Surrogate-model predictions

| crystal | symmetry | system | theory | result |
|---|---|---|---|---|
| ordered Hf0.5Zr0.5O2 | Pc | complex of a W-on-Hf substitution and a Fe-on-Zr substitution, ordered alloy phase | surrogate HSE06 | binding energy of the complex (positive if bound) for E_F = E_v + E_g/2 0.47 eV |
| CuAu-type In0.5Ga0.5As | - | complex of a Te-on-As substitution and a Re-on-In substitution, ordered alloy phase | estimated HSE06 | binding energy of the complex (positive if bound) for neutral defects 0.23 eV |
| monoclinic zirconia | - | complex of a Ca-on-Zr substitution and an Ag-on-Zr substitution | estimated HSE06 | binding energy of the complex (positive if bound) for Ag_Zr^{0} + Ca_Zr^{0} ⇌ (Ag_Zr-Ca_Zr)^{0} 0.94 eV |
| beta-gallium oxide | - | complex of Cu at an interstitial site and a P-on-Ga substitution | estimated HSE06 | binding energy of the complex (positive if bound) for P_Ga^{0} + Cu_i^{-} ⇌ (P_Ga-Cu_i)^{-} 1.06 eV |
| diamond cubic silicon | Fd-3m | complex of Ni at an interstitial site and a substitutional P dopant | ML-predicted HSE06 | binding energy of the complex (positive if bound) for n-type limit, E_F = E_c -0.07 eV |
| wurtzite GaN | P63mc | Cd on Ga's site next to interstitial Na | ML-HSE06 | binding energy of the complex (positive if bound) for p-type limit, E_F = E_v 0.2 eV |
| anatase titanium dioxide | I41/amd | complex of Ni at an interstitial site and a F-on-O substitution | ML-HSE06 | binding energy of the complex (positive if bound) for E_F = E_v + E_g/2 -0.25 eV |
| h-boron nitride | - | complex of a Si-on-N substitution and a Li-on-B substitution | ML-estimated HSE06 | binding energy of the complex (positive if bound) for Li_B^{2-} + Si_N^{-} ⇌ (Li_B-Si_N)^{3-} -1.19 eV |
| cubic boron arsenide | F-43m | complex of a N-on-As substitution and a Cd-on-B substitution | ML-estimated HSE06 | binding energy of the complex (positive if bound) for n-type limit, E_F = E_c 1.13 eV |
| 2H-MoS2 | P63/mmc | Zr on Mo's site next to interstitial Cr | surrogate HSE06 | binding energy of the complex (positive if bound) for Zr_Mo^{2-} + Cr_i^{2+} ⇌ (Zr_Mo-Cr_i)^{0} 1.86 eV |
| α-quartz germanium dioxide | - | complex of a Cl-on-O substitution and an As-on-Ge substitution | ML-estimated HSE06 | binding energy of the complex (positive if bound) for n-type limit, E_F = E_c 1.67 eV |
| beta-silicon nitride | - | complex of K at an interstitial site and a B-on-Si substitution | estimated HSE06 | binding energy of the complex (positive if bound) for B_Si^{-} + K_i^{+} ⇌ (B_Si-K_i)^{0} 1.01 eV |
| β-silicon carbide | - | complex of Li at an interstitial site and a F-on-Si substitution | surrogate HSE06 | binding energy of the complex (positive if bound) for F_Si^{-} + Li_i^{+} ⇌ (F_Si-Li_i)^{0} 2.07 eV |
| bixbyite indium oxide | - | complex of a Ni-on-In substitution and a La-on-In substitution | ML-estimated HSE06 | binding energy of the complex (positive if bound) for La_In^{0} + Ni_In^{+} ⇌ (La_In-Ni_In)^{+} 0.31 eV |
| rhombohedral lanthanum aluminate | R-3c | complex of a Zn-on-La substitution and a C-on-O substitution | ML-estimated HSE06 | binding energy of the complex (positive if bound) for p-type limit, E_F = E_v 1.54 eV |
| zincblende gallium phosphide | F-43m | complex of a Ta-on-Ga substitution and an O-on-P substitution | ML-predicted HSE06 | binding energy of the complex (positive if bound) for O_P^{-} + Ta_Ga^{0} ⇌ (O_P-Ta_Ga)^{-} 0.99 eV |
| IGZO | P2/m | complex of a Si-on-Zn substitution and a K-on-Zn substitution, ordered alloy phase | estimated HSE06 | binding energy of the complex (positive if bound) for n-type limit, E_F = E_c 0.93 eV |
| α-quartz silica | P3221 | complex of a Be-on-Si substitution and a Ba-on-Si substitution | ML-HSE06 | binding energy of the complex (positive if bound) for Ba_Si^{-} + Be_Si^{2-} ⇌ (Ba_Si-Be_Si)^{3-} -0.1 eV |
| rutile tin dioxide | - | complex of a Mn-on-Sn substitution and a Mg-on-Sn substitution | ML-estimated HSE06 | binding energy of the complex (positive if bound) for neutral defects 1.45 eV |
| baddeleyite-type hafnium oxide | - | complex of Na at an interstitial site and a Fe-on-Hf substitution | estimated HSE06 | binding energy of the complex (positive if bound) for Fe_Hf^{+} + Na_i^{+} ⇌ (Fe_Hf-Na_i)^{2+} 0.07 eV |
| wurtzite aluminum nitride | - | complex of Co at an interstitial site and a Fe-on-Al substitution | ML-predicted HSE06 | binding energy of the complex (positive if bound) for p-type limit, E_F = E_v -0.23 eV |
| hafnon (hafnium silicate) | - | complex of an In-on-Si substitution and an Al-on-Hf substitution | estimated HSE06 | binding energy of the complex (positive if bound) for neutral defects 1.27 eV |
| zinc-blende GaAs | F-43m | Nb on Ga's site next to a vacancy of As | ML-HSE06 | binding energy of the complex (positive if bound) for neutral defects 1.3 eV |
| 2H-tungsten disulfide | - | complex of Li at an interstitial site and a Nb-on-W substitution | ML-predicted HSE06 | binding energy of the complex (positive if bound) for neutral defects 1.97 eV |
| tetragonal tin monoxide | - | complex of F at an interstitial site and a Sr-on-Sn substitution | ML-estimated HSE06 | binding energy of the complex (positive if bound) for neutral defects 0.53 eV |
| alpha-alumina | R-3c | complex of an Y-on-Al substitution and a Li-on-Al substitution | ML-estimated HSE06 | binding energy of the complex (positive if bound) for E_F = E_v + E_g/2 0.24 eV |